Estimates for ideal, clean interfaces

{"formula": "cubic Rb₂S(110) deposited on tetragonal MnF₂(100)", "xc": "ML-predicted r2SCAN+rVV10", "W_sep [J m⁻²]": 0.74}